Crystal & Symmetry & Case & Functional & Remark & Result \\
\hline
samarium gold silicide SmAu2Si2 & I4/mmm, No. 139 & (105) face & ML-r2SCAN meta-GGA & - & work function 4.1 eV \\
indium gallium zinc oxide glass (Ga/(In+Ga+Zn) = 0.31, Zn/(In+Ga+Zn) = 0.17) & - & - & ML-r2SCAN+rVV10 & a learned potential made the glass & modulus of elasticity 107 GPa \\
Sc3O3N & Pmm2 & N on O's site & ML-HSE06 hybrid DFT & further charges may be stable & ε(+/0) − E$_{v}$ 0.4 eV \\
Rb$_{4}$Li$_{3}$Tl$_{2}$Ga$_{3}$F$_{18}$ & R$\bar{3}$m & - & ML-r2SCAN meta-GGA & - & compression modulus 48 GPa \\
P21/m MoTe2(001) on R-3m Bi2S3(0001) & - & - & ML-r2SCAN+rVV10 with HSE06 band edges & this method failed a lab check & Schottky barrier Φ$_{n}$ -0.6 eV \\
Sc$_{6}$Ge$_{2}$PS$_{3}$ & C2/m & - & ML-r2SCAN meta-GGA & - & E$_{f}$ -1.7 eV/atom \\
Al$_{0.9375}$In$_{0.0625}$As/AlP$_{0.8125}$As$_{0.1875}$ heterojunction, coherently strained to (110)-oriented ZnSe$_{0.8125}$Te$_{0.1875}$ & - & - & ML-HSE06 + spin-orbit coupling & this method failed a lab check & valence-band edge of In$_{0.0625}$Al$_{0.9375}$As above that of AlAs$_{0.1875}$P$_{0.8125}$ 0.3 eV \\
Ti$_{0.63}$Mo$_{0.29}$Sr$_{0.08}$ glass & - & - & ML-r2SCAN+rVV10 & a learned potential made the glass & formation energy relative to the pure elements 0.2 eV/atom \\
AuV$_{3}$O$_{9}$ (gold vanadium oxide) & P2$_{1}$/m & barium-on-gold substitution ($\mathrm{Ba_{Au}}$), in the growth that favours it most & ML-r2SCAN with HSE06 band edges & further charges may be stable & midgap formation energy 3.5 eV \\
LiYPdO3 & I-4 & - & ML-HSE06 hybrid DFT & - & ε$_{inf}$ 5.0 \\
VO$_{2}$F·H$_{2}$O & Pc & - & ML-r2SCAN meta-GGA & - & electron effective mass m* 4 m_e \\
Zr-Ni-Pd compound ZrNiPd & P4/nmm & neutral missing nickel atom ($\mathrm{V_{Ni}}$), Ni-rich & ML-r2SCAN meta-GGA & - & defect formation energy 1.4 eV \\
Y-Zn-Pt-Cu compound YZnPtCu & F$\bar{4}$3m & - & ML-r2SCAN meta-GGA & - & plasma frequency 6.2 eV \\
amorphous As78Mg22 oxynitride with 38% N & - & - & ML-r2SCAN meta-GGA & a learned potential made the glass & energy of formation (E$_{form}$) -1.4 eV/atom \\
WFeGe (tungsten iron germanide) & Ama2 & - & ML-r2SCAN meta-GGA & - & predicted E$_{g}$ 0.0 eV \\
BaEu$_{2}$Ni$_{2}$B$_{6}$Ru$_{4}$ & I4/mmm & - & ML-r2SCAN meta-GGA & - & modulus of rigidity (G) 61 GPa \\